Machine-learning estimates, not calculations

{"compound": "monoclinic HfO2", "system": "selenium replacing an oxygen atom next to an extra, interstitial beryllium atom", "method": "ML-predicted HSE06", "remark": "shallow levels aren't counted", "transition level for +4/+2 relative to the VBM [eV]": 1.39}